Rough figures, taken from calculations and perturbed at random.

Note on the Ga_Sn-V_O complex in rutile SnO2 (P42/mnm, tetragonal): lowest energy found at a separation of 4.26 Å relative to the nearest-neighbor pair (charge state +1) with approximate r2SCAN meta-GGA is about 0.6 eV.
Here the lowest energy found at a separation of 4.77 Å relative to the nearest-neighbor pair (charge state -1) for the Ca_Hf-F_O complex in baddeleyite-type HfO2 is given by approximate r2SCAN meta-GGA as about 0.5 eV.
Property: lowest energy found at a separation of 4.03 Å relative to the nearest-neighbor pair (charge state +1); system: the F_O-Ga_In complex in bixbyite In2O3 (Ia-3, cubic); approximate r2SCAN meta-GGA value: 0.23 eV.
Next is the B_C-P_Si complex in 4H-SiC (P63mc, hexagonal), where approximate r2SCAN meta-GGA puts the lowest energy found at a separation of 3.15 Å relative to the nearest-neighbor pair (charge state 0) at about 0.86 eV.
